Approximate values: calculated results with some random noise added.

With the approximate PBE0 functional, the transition level above valence band (+2/+1) for magnesium replacing zirconium next to nitrogen replacing oxygen in monoclinic ZrO2 works out to about 2.5 eV.
Turning to N_As at the Al0.25Ga0.75As/GaAs(001) interface (1.56×10¹⁴ cm⁻²), the approximate HSE segregation energy (from the interior of GaAs) amounts to about -0.3 eV.
Within approximate r²SCAN, the upper bound on the migration barrier (within the (0 1 0) plane) for Mn migration by the interstitial mechanism in HfO2 (Pca21, polar orthorhombic, charge +3, unpaired electrons: 4) (remark: r2SCAN's barrier changed by +0.44 eV from the smaller supercell to the larger, so it may not be converged in the cell's size) comes to about 2.15 eV.
For hafnium replacing indium next to an interstitial hydrogen atom in bixbyite In2O3 (Ia-3, No. 206), the approximate HSE binding energy (positive if they attract) (Hf_In(+1) + H_i(+1) → Hf_In–H_i(+2)) is -0.45 eV.
Here the energy relative to the main interface site (in place of Ge, in the interior of Ge) for substitutional Be on Ge or Si sites at the Ge/Si(110) interface (1.59×10¹⁴ cm⁻²) is given by approximate r²SCAN as -0.2 eV.
Within approximate r2SCAN+rVV10 with HSE06 band edges, the conduction offset (film less substrate) for Fd-3m Co3O4(100) on Fd-3m ZnGa2O4(100) comes to -0.07 eV.
Evaluating the partition energy (inside In0.5Al0.5P less inside In0.5Ga0.5P) for Be replacing Al, Ga or In at the interface of In0.5Al0.5P grown on (001) In0.5Ga0.5P (1.55×10¹⁴ cm⁻²) with approximate HSE gives 0.2 eV.
Evaluating the binding energy (positive if they attract) (between neutral defects) for magnesium replacing aluminum next to an aluminum monovacancy in rhombohedral LaAlO3 (R-3c, No. 167) (remark: the host may rearrange around Mg_Al–v_Al(0)) with approximate HSE gives 1.81 eV.
